Neural-network predictions for known or invented materials (not calculations).

Compound	Symmetry	Functional	Result
AgNi2Rh2W	R-3m	ML-r2SCAN	spin polarisation of current 7 %
Ba5Mg5O4S6	Pnma	ML-r2SCAN	Young's modulus 85 GPa